Machine-learning estimates, not calculations

ML-predicted r2SCAN+rVV10 predicts that BaAg5(0001)/Pd(111) has a work per unit area to separate the interface into two free surfaces of 3 J m⁻².

ML-predicted r2SCAN+rVV10 predicts that WN(0001)/LaRhO3(110) (remark: this method failed a lab check: work of separation) has a work per unit area to separate the interface into two free surfaces of 3.23 J m⁻².

ML-predicted r2SCAN+rVV10 predicts that Ru7B3(0001)/Ga(001) has a work per unit area to separate the interface into two free surfaces of 4.04 J m⁻².

ML-predicted r2SCAN+rVV10 gives P63/mmc Pt2B(10-10) on Pnma CaH2(001) (remark: this method failed a lab check: work of separation) a work per unit area to separate the interface into two free surfaces of 2.01 J m⁻².

ML-predicted r2SCAN+rVV10 predicts that P63/mmc MoSe2(0001) on P4/nmm TmOI(001) has a work per unit area to separate the interface into two free surfaces of 0.26 J m⁻².

ML-predicted r2SCAN+rVV10 predicts that PtGe2(110)/BaS(100) (remark: this method failed a lab check: work of separation) has a work per unit area to separate the interface into two free surfaces of 0.55 J m⁻².

ML-predicted r2SCAN+rVV10 predicts that VTc(100)/monoclinic HfO2(11-1) (remark: this method failed a lab check: work of separation) has a work per unit area to separate the interface into two free surfaces of 2.77 J m⁻².

ML-predicted r2SCAN+rVV10 gives TiAl3(112)/CaNb2O6(010) (remark: this method failed a lab check: work of separation) a work per unit area to separate the interface into two free surfaces of 1.55 J m⁻².

ML-predicted r2SCAN+rVV10 predicts that R-3m KNdTe2(10-14) on R-3c AlF3(01-12) has a work per unit area to separate the interface into two free surfaces of 0.67 J m⁻².

ML-predicted r2SCAN+rVV10 gives Mo2N(101)/TiRe(100) a work per unit area to separate the interface into two free surfaces of 6.46 J m⁻².

ML-predicted r2SCAN+rVV10 gives P-3m1 Ni2In3(10-10) on P-62m Pt2Ge(10-10) a work per unit area to separate the interface into two free surfaces of 2.8 J m⁻².

ML-predicted r2SCAN+rVV10 predicts that Ta(110)/LaInO3(100) (remark: this method failed a lab check: work of separation) has a work per unit area to separate the interface into two free surfaces of 3.27 J m⁻².